Task: estimate the ML-r²SCAN and r²SCAN+rVV10 result for AgAsTe₃F₆ [C2/m, No. 12].
Answer: ε_ion 5.5

Task: estimate the ML-r2SCAN meta-GGA result for Ca4(SH)(OH)7 [P3m1].
Answer: ε_ion 7.2

Task: estimate the ML-r2SCAN meta-GGA result for Ni₂V₂O₇ [C2/m, No. 12].
Answer: ε_ion 14.0

Q: What does ML-r²SCAN and r²SCAN+rVV10 give for Ba₂SrBi₂ [Cmc2₁, No. 36]?
A: The ε_ion is 7.3.

Q: What does ML-r²SCAN and r²SCAN+rVV10 give for CaPb4Se5 [I4/m]?
A: The ε_ion is 82.

Task: estimate the ML-r2SCAN meta-GGA result for SrYAgTe₂S [Cmcm, No. 63].
Answer: ε_ion 8.6

Task: estimate the ML-r²SCAN and r²SCAN+rVV10 result for Ba2MgSbAs [Cmc21].
Answer: ε_ion 7.1

Q: What does ML-PBEsol+U give for ZnPS3 [R-3]?
A: The ε_ion is 7.7.

Task: estimate the ML-r²SCAN+rVV10 and PBEsol+U result for GePS₃ [C2/m, No. 12].
Answer: ε_ion 14.1

Q: What does ML-r²SCAN+U and HSE06 give for Fe₂MoO₄ [Pnma, No. 62]?
A: The ε_ion is 11.2.

Q: What does ML-r²SCAN and r²SCAN+rVV10 give for KCu₂VSe₄ [Ama2, No. 40]?
A: The ε_ion is 3.20.

Q: What does ML-r2SCAN meta-GGA give for La₂Np₂SnC₂O₁₄ [C2/c, No. 15]?
A: The ε_ion is 9.1.

Task: estimate the ML-r²SCAN and HSE06 result for SrFeOS [C2/c].
Answer: ε_ion 5.6

Task: estimate the ML-r²SCAN+U and HSE06 result for BaVF₅ [P2₁2₁2₁, No. 19].
Answer: ε_ion 6.3

Q: What does ML-r²SCAN+U and HSE06 give for Sr4Li4Co5RhO19 [Pm]?
A: The ε_ion is 12.6.

Q: What does ML-r²SCAN and r²SCAN+rVV10 give for Rb₂As₂S₆ [Immm, No. 71]?
A: The ε_ion is 2.90.

Task: estimate the ML-r2SCAN meta-GGA result for ZnMn₃O₆ [Cmmm, No. 65].
Answer: ε_ion 11.3

Task: estimate the ML-r²SCAN and r²SCAN+rVV10 result for ZnAl2Te2Se2 [P1].
Answer: ε_ion 2.55

Q: What does ML-r²SCAN and r²SCAN+rVV10 give for NbTc6Br3 [R-3c]?
A: The ε_ion is 5.4.

Task: estimate the ML-r²SCAN+U and HSE06 result for Cu₂Fe₃V(PO₄)₆ [P1, No. 1].
Answer: ε_ion 8.0

Q: What does ML-r²SCAN+U and HSE06 give for CaCr4O8 [Cm]?
A: The ε_ion is 9.3.

Task: estimate the ML-r2SCAN meta-GGA result for Ag2CdSiSe3S [Pmn21].
Answer: ε_ion 3.14

Task: estimate the ML-r²SCAN and HSE06 result for Ga₃NiInS₇ [P6₃, No. 173].
Answer: ε_ion 3.99

Q: What does ML-r2SCAN meta-GGA give for Ca₄AuSb₃ [P2₁2₁2₁, No. 19]?
A: The ε_ion is 9.8.